Learned estimates of DFT results for materials that may not exist (not calculations).

Q: What does ML-r2SCAN+U give for AcMoO₃ [Imma]?
A: The mean electron mass is 0.70 m_e.

Q: What does ML-r2SCAN+rVV10 give for C₉H₁₁Cl₃N₂O₅ [P1̄]?
A: The mean electron mass is 7.5 m_e.